Estimated by a model fitted to DFT

* orthorhombic Cu$_3$Al (021)/cubic Li (111) junction: ML-estimated r²SCAN+rVV10 work of separation 2.09 J/m^2
* cubic Rh (100)/triclinic HfZrO$_4$ (101) [baddeleyite (-101)] junction: ML-estimated r²SCAN+rVV10 (remark: this method failed a lab check: work of separation) work of separation 1.62 J/m^2
* orthorhombic CrB$_4$ (101)/hexagonal BaAgP (10-10) junction: ML-estimated r²SCAN+rVV10 (remark: this method failed a lab check: work of separation) work of separation 0.95 J/m^2
* P-43n Ag3PO4(100) on I41/amd TiO2(112): ML-estimated r²SCAN+rVV10 work of separation 0.86 J/m^2
* cubic MgPd (111)/trigonal NiTe$_2$ (0001) junction: ML-estimated r²SCAN+rVV10 work of separation 1.72 J/m^2
* Ni (001) bonded to B-terminated NbB$_2$ (0001): ML-estimated r²SCAN+rVV10 (remark: this method has passed no lab check, and failed one on pairs that react) work of separation 4.96 J/m^2
* cubic YNi$_2$ (110)/cubic LiGa (110) junction: ML-estimated r²SCAN+rVV10 work of separation 2.66 J/m^2
* rhombohedral RbDyO$_2$ (10-14)/tetragonal AgGaTe$_2$ (101) junction: ML-estimated r²SCAN+rVV10 work of separation 0.46 J/m^2
* hexagonal CuAlO$_2$ (10-10)/cubic RuS$_2$ (100) junction: ML-estimated r²SCAN+rVV10 work of separation 0.53 J/m^2
* cubic Fe (100)/cubic RhSi (110) junction: ML-estimated r²SCAN+rVV10 work of separation 3.78 J/m^2
* tetragonal V$_8$N (100)/cubic LuRh$_2$ (110) junction: ML-estimated r²SCAN+rVV10 work of separation 5.06 J/m^2
* Sb(0001) on InTaO4(010) (wolframite structure): ML-estimated r²SCAN+rVV10 (remark: this method failed a lab check: a work of adhesion's change between two substrates) work of separation 0.47 J/m^2
* hexagonal Nb$_2$GaC (0001)/cubic InAs (111)A junction: ML-estimated r²SCAN+rVV10 (remark: this method failed a lab check: work of separation) work of separation 3.17 J/m^2
* rhombohedral Y$_2$C (10-14)/orthorhombic SiSe$_2$ (010) junction: ML-estimated r²SCAN+rVV10 (remark: this method failed a lab check: work of separation) work of separation 2.07 J/m^2
* Fm-3m NbN(100) on Fd-3m TiW(110) [bcc (110)]: ML-estimated r²SCAN+rVV10 work of separation 3.32 J/m^2
* CoAl (110) bonded to B$_2$O$_3$ (01−11): ML-estimated r²SCAN+rVV10 (remark: this method failed a lab check: a work of adhesion's change between two substrates) work of separation 0.42 J/m^2
* TiSi$_2$ (021) [Cmcm]/hexagonal Ta$_2$GaC (0001) junction: ML-estimated r²SCAN+rVV10 work of separation 4.15 J/m^2
* Pnma GdAlO3(001) on Fddd Sc2Se3(001): ML-estimated r²SCAN+rVV10 work of separation 1.44 J/m^2
* orthorhombic TaNi$_3$ (001)/orthorhombic LaAsTe (100) junction: ML-estimated r²SCAN+rVV10 (remark: this method failed a lab check: work of separation) work of separation 2.25 J/m^2
* Pm-3m YPd3(110) on Pm-3n Mo3Ga(110): ML-estimated r²SCAN+rVV10 work of separation 4.36 J/m^2
* cubic V$_3$Sn (100)/hexagonal AuSn (10-11) junction: ML-estimated r²SCAN+rVV10 work of separation 2.64 J/m^2
* Ce (001) bonded to Al-terminated Nb$_2$AlC (0001): ML-estimated r²SCAN+rVV10 (remark: this method has passed no lab check, and failed one on pairs that react) work of separation 2.66 J/m^2
* cubic AgCl (100)/cubic PrN (100) junction: ML-estimated r²SCAN+rVV10 work of separation 0.76 J/m^2
* Pm-3m LuMg(111) on Pm-3m TiIr3(111): ML-estimated r²SCAN+rVV10 work of separation 4.01 J/m^2